A machine-learned model estimated all of the following values to approximate the stated functional; they are not calculations or measurements. Some random noise has been added.

With exchange and correlation described by ML-HSE06, the binding energy (cost of moving the two defects far apart, all species neutral) for the Ge-on-Si substitution immediately neighbouring one O atom in place of a host N atom in β-Si3N4 is 1.6 eV.
The neutral binding energy (referenced to the two isolated neutral defects, positive if pairing is favoured) for a single vanadium interstitial paired with Li on the B sublattice at nearest-neighbour distance in cubic BN, according to ML-HSE06, is 8.47 eV.
Modelling the Ta_i defect immediately neighbouring the Ag_Si substitutional defect in ZrSiO4 (I41/amd) with ML-HSE06, one finds that the pair binding strength (energy by which the neutral pair lies below its separate neutral constituents) is 9.52 eV.
Evaluating the pairing energy (isolated neutral defects minus neutral pair, positive if bound) for zinc-blende ZnTe containing a vacancy left by a missing Zn atom and Cd substituting for Zn as nearest neighbours with ML-HSE06 gives 0.3 eV.
Our ML-HSE06 estimate of the binding energy (separated minus paired, all defects neutral) for a pair of adjacent defects in ZnTe comprising an interstitial Al atom and Ge on the Zn sublattice is about 1.0 eV.
The ML-HSE06 value of the neutral-pair binding energy for a complex of substitutional Li on the Si site and interstitial Mo at nearest-neighbour separation in Si2N2O is 7.6 eV.
The ML-HSE06 prediction for the pair binding energy (neutral charge states, negative if unbound) of As at a site normally held by Be immediately neighbouring one W atom in place of a host Be atom in BeO (P63mc) is 1.7 eV.
With exchange and correlation described by ML-HSE06, the pair binding energy (energy of the isolated neutral defects minus that of the neutral pair) for a single Bi atom replacing S and F substituting for S in adjacent positions in the bulk 2H-WS2 lattice is 0.8 eV.
We report the ML-HSE06 defect-pair binding energy for a pair of adjacent defects in GaP (F-43m) comprising Se on the P sublattice and a single Ni atom replacing Ga (remark: all defects neutral) as about 1.07 eV.
Using ML-HSE06, we find that the pair binding strength (energy by which the neutral pair lies below its separate neutral constituents) for the W interstitial adjacent to a single Li interstitial in ZnTe is about 0.7 eV.
With the ML-HSE06 functional, the binding energy (cost of moving the two defects far apart, all species neutral) for a single O vacancy paired with vanadium occupying one Be site at nearest-neighbour distance in wurtzite BeO works out to 1.25 eV.
Within ML-HSE06, the neutral-pair binding energy for the nearest-neighbour configuration of Co on the La sublattice and substitutional Co on the La site in rhombohedral LaAlO3 comes to -0.1 eV.
The entry for H on the N sublattice directly beside interstitial Nb in Si3N4 records the ML-HSE06 binding energy (neutral pair relative to its separate neutral parts, positive if bound) as 2.8 eV.
